Machine-learning estimates, not calculations

ML-estimated DFT-HSE06 run on 4H-SiC (P63mc), Be on C's site next to Ga on Si's site (remark: shallow levels aren't counted) finished: transition level above valence band (-2/-3) = 2.77 eV